All results below come from a machine-learned surrogate that estimates what the named method would give; none is a calculation or measurement. Some random noise has been added.

Property: best-site segregation energy (interface minus semiconductor interior); system: interstitial O at the Ge(111) face beneath a layer of Y3Si5 (remark: an idealized interface); surrogate r2SCAN value: -3.2 eV.
Evaluating the binding energy (drop in energy from two distant neutral defects to one neutral pair) for a single Ag interstitial in the first coordination shell of interstitial H in ZnS (F-43m) with surrogate HSE06 gives about 1.0 eV.
For reference, the surrogate HSE06 binding energy for a complex of substitutional Mg on the Si site and a single Mn interstitial at nearest-neighbour separation in Si3N4 (remark: all defects neutral) is about 4.8 eV.
In the case of the Rh(111)/PtSi(011) (MnP structure) stack with Ti at 0.75 monolayer coverage between the layers (remark: not checked against measurements), the interfacial work of separation from surrogate r2SCAN is 3.8 J/m2.
[surrogate r2SCAN] The relaxed separation energy per unit area for an overlayer of Ni(001) on rock salt-type SrO(001) with 1.1e15 atoms/cm² of C at the buried interface (remark: not checked against measurements) is 0.3 J/m².
Using surrogate r2SCAN, we find that the interfacial segregation energy (energy at the preferred interface site, taking the semiconductor interior as zero) for one Cr atom in an interstitial position at the boundary between Si(111) and a film of Fe3Si (D03) (remark: an idealized interface) is -2.7 eV.
Property: binding energy (drop in energy from two distant neutral defects to one neutral pair); system: the vanadium-on-Si substitution adjacent to one Zr atom in place of a host Ge atom in SiGe (F-43m); surrogate HSE06 value: 2.36 eV.
Property: interstitial-to-cluster binding energy; system: a vacancy decorated with two Zn on adjacent substitutional sites in germanium with one Zr atom in an interstitial position attached (remark: all defects neutral); surrogate HSE06 value: 2.5 eV.
In this work, the pair binding energy (energy of the isolated neutral defects minus that of the neutral pair) for substitutional Bi on the Ga site and the O monovacancy in adjacent positions in the β-Ga2O3 lattice at the surrogate HSE06 level is 2.4 eV.
